The following values are all machine-learning estimates of the named functional's results, rather than calculations or measurements. Some random noise has been added.

The estimated HSE06 data give the neutral-pair binding energy for Na on the Si sublattice in the first coordination shell of a vacant lattice site in Si as 2.57 eV.
This section concerns a single Na interstitial as a nearest neighbour of the Ni_i defect in Si, whose binding energy (drop in energy from two distant neutral defects to one neutral pair) in estimated HSE06 is about 1.1 eV.
With the estimated HSE06 functional, the complex binding energy (sum of the two neutral formation energies minus that of the neutral pair) for an interstitial B atom paired with one Sn atom in place of a host Ge atom at nearest-neighbour distance in SiGe, ordered as zinc blende (the real alloy is random) works out to about 0.4 eV.
The table lists the estimated HSE06 binding energy (neutral pair relative to its separate neutral parts, positive if bound) for one Be atom in place of a host Si atom next to Au at an interstitial site in SiGe, ordered as zinc blende (the real alloy is random) as about 1.3 eV.
The estimated HSE06 functional places the vacancy-dopant cluster binding energy (amount by which the neutral cluster lies below all its isolated neutral parts) for a vacancy decorated with three Zn and one As on adjacent substitutional sites in Si (Fd-3m) at about 6.93 eV.
Estimated HSE06 | Li substituting for Si as a nearest neighbour of a single Hf interstitial in SiGe, ordered as zinc blende (the real alloy is random) | pair stabilization energy (energy saved by combining two neutral defects into a neutral complex) | about 2.5 eV
The estimated HSE06 data give the pairing energy (isolated neutral defects minus neutral pair, positive if bound) for a complex of a single Fe atom replacing Si and an interstitial Ni atom at nearest-neighbour separation in SiGe as about 1.7 eV.
What does estimated HSE06 give for the binding energy (neutral pair relative to its separate neutral parts, positive if bound) of the 1NN complex of the S_Si substitutional defect with the Ag interstitial in SiGe? 1.06 eV.
At the estimated HSE06 level, the overall binding energy for a vacant site bordered by one Te and three C in substitutional positions in Ge (remark: all defects neutral) is 3.3 eV.
Checked the estimated HSE06 binding energy (cost of moving the two defects far apart, all species neutral) for the first-neighbour pair formed by one Ru atom in an interstitial position and Br substituting for Si in SiGe, ordered as zinc blende (the real alloy is random) and got 2.1 eV.
The value we adopt for the estimated HSE06 capture energy (drop in energy on adding one neutral interstitial to the neutral cluster) of the S2V complex in Si with an interstitial Ag atom attached is 3.5 eV.
For the nearest-neighbour configuration of a single F atom replacing Ge and Sc on the Si sublattice in SiGe, the neutral-pair binding energy (positive when the pair is more stable than its separate neutral parts) at the estimated HSE06 level of theory is 3.5 eV.
For a system consisting of a complex of Pd occupying one Ge site and In substituting for Ge at nearest-neighbour separation in SiGe, ordered as zinc blende (the real alloy is random), the estimated HSE06 binding energy (neutral pair relative to its separate neutral parts, positive if bound) is 0.4 eV.
Entry for a pair of adjacent defects in germanium comprising interstitial Cr and Ti occupying one Ge site: estimated HSE06 neutral binding energy (referenced to the two isolated neutral defects, positive if pairing is favoured) = about 1.84 eV.
Next is one Mo atom in an interstitial position trapped by a complex of one vacancy and two B on adjoining lattice sites in Ge (Fd-3m) (remark: all defects neutral), where estimated HSE06 puts the interstitial-to-cluster binding energy at 4.03 eV.
Entry for Be occupying one Ge site paired with substitutional Zn on the Ge site at nearest-neighbour distance in SiGe, ordered as zinc blende (the real alloy is random): estimated HSE06 pair stabilization energy (energy saved by combining two neutral defects into a neutral complex) = about 0.66 eV.
